Estimates for ideal, clean interfaces

Calculations on a film of Sn(100) on PtGe2(010) with ML-r2SCAN+rVV10 yield a work of separation of 1.44 J/m².
Calculations on a film of LaAsTe(101) on AgCd2GaS4(010) with ML-r2SCAN+rVV10 yield a work of separation of 0.87 J/m².
With ML-r2SCAN+rVV10, we obtain for P4/mmm MnPt(101) on Pnnm PtGe2(010) a work of separation of 2.55 J/m².
With ML-r2SCAN+rVV10, we obtain for a film of NbTe2(20-1) on Sr3V2O8(0001) (remark: this method failed a lab check: work of separation) a work of separation of 0.38 J/m².
Calculations on a film of CoSn2(101) on Cu2CdSiSe4(010) with ML-r2SCAN+rVV10 (remark: this method failed a lab check: work of separation) yield a work of separation of 0.68 J/m².
Calculations on Cmcm HfSi2(001) on Fd-3m C(110) with ML-r2SCAN+rVV10 (remark: this method failed a lab check: work of separation) yield a work of separation of 4.2 J/m².
Calculations on a film of ThN(111) on Cu3Au(100) with ML-r2SCAN+rVV10 yield a work of separation of 3.22 J/m².
With ML-r2SCAN+rVV10, we obtain for P-3m1 Ag2F(01-11) on Fm-3m Ni(100) a work of separation of 2.25 J/m².